Crystal  Space group  System  Method  Surface energy γ [J/m2]
Y2Ti2O5S2  I4/mmm  (001) surface  ML-r²SCAN  0.33
Ba6P2O  P21/c  (010) surface  ML-r2SCAN+rVV10  0.44
orthorhombic HfCd  Cmcm, #63  (010) facet  ML-PBEsol  1.14
Th35Ta5In8Bi4As28  P21/c  (11-3) surface  ML-r²SCAN  1.08